ML estimates for materials that may not exist (not simulated directly)

With ML-r²SCAN on a learned potential's paths, we obtain for migration of the carbon vacancy in trigonal CGaTa in P-3m1, #164 (path: the easiest) a migration barrier of 2.54 eV.